At the ML-r2SCAN with HSE06 band edges level, Cl on O's site in BaTe4O9 (C2/c) (in the growth that favours it most) (remark: further charges may be stable) shows a formation energy with Fermi level in mid gap of 1.43 eV.
According to ML-r2SCAN with HSE06 band edges, the arsenic self-interstitial (Asᵢ) in ZnSnAsP (R3m, no. 160) (in the growth regime where the defect forms most readily) (remark: further charges may be stable) has a formation energy with Fermi level in mid gap of 2.66 eV.
At the ML-r2SCAN+rVV10 with HSE06 band edges level, phosphorus substituting for tellurium (P_Te) in Ag₂YAlTe₄ (I4̄, no. 82) (in the growth regime where the defect forms most readily) (remark: further charges may be stable) shows a formation energy with Fermi level in mid gap of 1.04 eV.
According to ML-r2SCAN with HSE06 band edges, F on S's site in Cu2CdSiSe2S2 (C2) (in the growth that favours it most) (remark: further charges may be stable) has a formation energy with Fermi level in mid gap of 1.43 eV.
According to ML-r2SCAN with HSE06 band edges, In on Mg's site in SrMg2SnGe2P6 (P1) (in the growth that favours it most) (remark: further charges may be stable) has a formation energy with Fermi level in mid gap of 0.30 eV.
At the ML model of the study of a defect (r2SCAN, against HSE06's band edges) level, the chlorine interstitial (Clᵢ) in BiNO₄ (P1̄, no. 2) (remark: further charges may be stable) shows a defect's formation energy in mid-gap, under the growth that favours it of 2.82 eV.
According to ML-r2SCAN with HSE06 band edges, zinc substituting for magnesium (Zn_Mg) in magnesium germanium nitride (Pna2₁, no. 33) (in the growth regime where the defect forms most readily) (remark: further charges may be stable) has a formation energy with Fermi level in mid gap of 0.43 eV.
According to an ML model of the study of a defect (r2SCAN+rVV10, against HSE06's band edges), the hydrogen interstitial (Hᵢ) in Na₂MnNpSe₄ (P2/m, no. 10) (remark: further charges may be stable) has a defect's formation energy in mid-gap, under the growth that favours it of 1.59 eV.
According to an ML model of the study of a defect (r2SCAN, against HSE06's band edges), nitrogen substituting for oxygen (N_O) in MgZnO₂ (P3m1, no. 156) (remark: further charges may be stable) has a defect's formation energy in mid-gap, under the growth that favours it of 2.65 eV.
According to ML-r2SCAN with HSE06 band edges, erbium substituting for bismuth (Er_Bi) in Ca₃BiN (Pm3̄m, no. 221) (in the growth regime where the defect forms most readily) (remark: further charges may be stable) has a formation energy with Fermi level in mid gap of 2.87 eV.
At the ML-r2SCAN+rVV10 with HSE06 band edges level, tin substituting for indium (Sn_In) in InAsSe₃ (C2/m, no. 12) (in the growth regime where the defect forms most readily) (remark: further charges may be stable) shows a formation energy with Fermi level in mid gap of 0.15 eV.
At the ML-r2SCAN+rVV10 with HSE06 band edges level, arsenic substituting for sulfur (As_S) in Ba₂ZrS₄ (P2₁/m, no. 11) (in the growth regime where the defect forms most readily) (remark: further charges may be stable) shows a formation energy with Fermi level in mid gap of 1.62 eV.
According to ML-r2SCAN with HSE06 band edges, indium substituting for magnesium (In_Mg) in MgZnScAlS₅ (P2₁/m, no. 11) (in the growth regime where the defect forms most readily) (remark: further charges may be stable) has a formation energy with Fermi level in mid gap of -0.02 eV.
At the ML-r2SCAN with HSE06 band edges level, tellurium substituting for antimony (Te_Sb) in Hf₂Pd₂AlSb (I4̄2d, no. 122) (in the growth regime where the defect forms most readily) (remark: further charges may be stable) shows a formation energy with Fermi level in mid gap of 0.58 eV.
According to ML-r2SCAN+rVV10 with HSE06 band edges, a zinc vacancy (V_Zn) in Li₂ZnSiTe₄ (I4̄, no. 82) (in the growth regime where the defect forms most readily) (remark: further charges may be stable) has a formation energy with Fermi level in mid gap of 0.75 eV.
According to an ML model of the study of a defect (r2SCAN, against HSE06's band edges), interstitial Mn in CaMo2S3 (P-1) (remark: further charges may be stable) has a defect's formation energy in mid-gap, under the growth that favours it of 2.20 eV.